Properties predicted by machine learning for real and hypothetical materials (not calculations):

Q: What does ML-r2SCAN give for ScCo3Cu2 in P6/mmm?
A: The absorption cross section per unit volume of a small sphere in water from 400 to 700 nm is 14.7 μm²/μm³.

Task: estimate the ML-r2SCAN+rVV10 shifted to the HSE06 gap result for Rb5YO4 in Pmmn.
Answer: birefringence at a wavelength of 589 nm 0.0240

Q: What does ML-r2SCAN with spin–orbit coupling give for KLaF4 in P-1?
A: The linear spin-splitting coefficient of the conduction band is 0.0000 eV Å.

Task: estimate the ML-r2SCAN result for Li6Zn2FeO6 in R-3.
Answer: cell volume per atom 9.08 Å3/atom

Task: estimate the ML-r2SCAN result for Ba5La2Si6Ni4Ge4 in C2/m.
Answer: elastic constant C11 103 GPa

Task: estimate the ML-r2SCAN result for C18H4Br4N4S4 in P-1.
Answer: non-SOC r2SCAN band gap 1.35 eV

Q: What does ML-r2SCAN give for BaSr3Nb16P4C8 in P-6m2?
A: The absorption cross section per unit volume of a small sphere in water from 400 to 700 nm is 15.2 μm²/μm³.

Task: estimate the ML-r2SCAN result for Pr2AuGe3 in Fmmm.
Answer: largest intraband plasma frequency 3.15 eV

Q: What does ML-r2SCAN+rVV10 give for cubic RbCaF3 (100) deposited on cubic MgO (100)?
A: The potential step due to the interface dipole is -1.39 eV.

Q: What does ML-r2SCAN+U give for Y3CoO6 in Cmc21?
A: The elastic constant C12 is 80 GPa.

Task: estimate the ML-r2SCAN with spin–orbit coupling result for Rb3Nb2AsSe11 in Cc.
Answer: spin-splitting energy ΔE (VB) 16.09 meV

Q: What does ML-r2SCAN with HSE06 band edges give for W on Nb's site in Sr2InNbO6 in P21/c (in the growth that favours it most) (remark: further charges may be stable)?
A: The defect formation energy of the +1 charge state for E_F at the valence band edge is -3.61 eV.